{"formula": "Ca3Ni3In", "sg": "Cmcm, #63", "xc": "ML-DFT (r2SCAN)", "unscreened plasma frequency [eV]": 3.1}
{"formula": "Ba2Ni6SnAs", "sg": "R-3, #148", "xc": "ML-DFT (r2SCAN)", "unscreened plasma frequency [eV]": 2.5}
{"formula": "CaNi4B", "sg": "P6/mmm", "xc": "ML-DFT (r2SCAN)", "unscreened plasma frequency [eV]": 3.3}
{"formula": "LaAu4Sn12", "sg": "Im-3, #204", "xc": "ML-DFT (r2SCAN)", "unscreened plasma frequency [eV]": 2.9}
{"formula": "CaNiAl2", "sg": "Cmcm, #63", "xc": "ML-DFT (r2SCAN)", "unscreened plasma frequency [eV]": 4.7}
{"formula": "La6Zn6Si7Ni4B", "sg": "Cmcm, #63", "xc": "ML-DFT (r2SCAN)", "unscreened plasma frequency [eV]": 2.2}
{"formula": "Sr4Ag", "sg": "I4/m, #87", "xc": "ML-DFT (r2SCAN)", "unscreened plasma frequency [eV]": 2.9}
{"formula": "Ca6TaO8", "sg": "I4/m, #87", "xc": "ML-DFT (r2SCAN)", "unscreened plasma frequency [eV]": 1.7}
{"formula": "Y3Co11B4", "sg": "P6/mmm, #191", "xc": "ML-DFT (r2SCAN)", "unscreened plasma frequency [eV]": 2.5}
{"formula": "LaY6Zn6Ga16Cu2", "sg": "P-3m1, #164", "xc": "ML-DFT (r2SCAN)", "unscreened plasma frequency [eV]": 3.5}
{"formula": "CdSe (cadmium(II) selenide)", "sg": "Fm-3m, #225", "xc": "ML-DFT (r2SCAN)", "unscreened plasma frequency [eV]": 1.6}
{"formula": "Sr6Au3In", "sg": "C2/m", "xc": "ML-DFT (r2SCAN)", "unscreened plasma frequency [eV]": 2.1}
{"formula": "ScWFe4", "sg": "F-43m, #216", "xc": "ML-DFT (r2SCAN)", "unscreened plasma frequency [eV]": 3.3}
{"formula": "Cs3RbPu2Br9", "sg": "C2/m, #12", "xc": "ML-r²SCAN+U", "unscreened plasma frequency [eV]": 0.3}
{"formula": "Cr3SiAsPt5", "sg": "P2, #3", "xc": "ML-DFT (r2SCAN)", "unscreened plasma frequency [eV]": 2.0}
{"formula": "Ti8SnBi2", "sg": "C2/m, #12", "xc": "ML-DFT (r2SCAN)", "unscreened plasma frequency [eV]": 1.2}
{"formula": "Mg6TiZn2RhAu6", "sg": "I4/mmm, #139", "xc": "ML-DFT (r2SCAN)", "unscreened plasma frequency [eV]": 4.9}
{"formula": "TaW4C6", "sg": "Cmmm, #65", "xc": "ML-DFT (r2SCAN)", "unscreened plasma frequency [eV]": 4.6}
{"formula": "RhCo3Sb2", "sg": "R-3m, #166", "xc": "ML-DFT (r2SCAN)", "unscreened plasma frequency [eV]": 2.9}
{"formula": "CuZn", "sg": "P4/mmm, #123", "xc": "ML-DFT (r2SCAN)", "unscreened plasma frequency [eV]": 9.5}
{"formula": "Ta3Fe8Ni", "sg": "P3m1, #156", "xc": "ML-DFT (r2SCAN)", "unscreened plasma frequency [eV]": 2.3}
{"formula": "LaMg3Ga12Ir4", "sg": "I-4", "xc": "ML-DFT (r2SCAN)", "unscreened plasma frequency [eV]": 2.5}
{"formula": "Sc3Nb4Ir2C3O4", "sg": "P-6m2, #187", "xc": "ML-DFT (r2SCAN)", "unscreened plasma frequency [eV]": 3.5}
{"formula": "La4Ni13C4", "sg": "Cmmm, #65", "xc": "ML-DFT (r2SCAN)", "unscreened plasma frequency [eV]": 1.9}
{"formula": "Nb12InSn3", "sg": "Pmmm, #47", "xc": "ML-DFT (r2SCAN)", "unscreened plasma frequency [eV]": 3.0}
{"formula": "MnNi6Ge6", "sg": "P6/mmm, #191", "xc": "ML-DFT (r2SCAN)", "unscreened plasma frequency [eV]": 3.5}
{"formula": "Nb2Bi4S9", "sg": "P-1, #2", "xc": "ML-DFT (r2SCAN)", "unscreened plasma frequency [eV]": 1.4}
{"formula": "HoSc2Ga3SiPd3", "sg": "Pmn2_1, #31", "xc": "ML-DFT (r2SCAN)", "unscreened plasma frequency [eV]": 3.4}
{"formula": "Ti6TaIn3", "sg": "P21/m", "xc": "ML-DFT (r2SCAN)", "unscreened plasma frequency [eV]": 1.4}
{"formula": "Zr4AlSi", "sg": "P4/mcc, #124", "xc": "ML-DFT (r2SCAN)", "unscreened plasma frequency [eV]": 3.3}
{"formula": "GaSi3TeP8S3", "sg": "P3m1, #156", "xc": "ML-DFT (r2SCAN)", "unscreened plasma frequency [eV]": 1.7}
{"formula": "Mn2Pt3In2", "sg": "R-3m, #166", "xc": "ML-DFT (r2SCAN)", "unscreened plasma frequency [eV]": 4.8}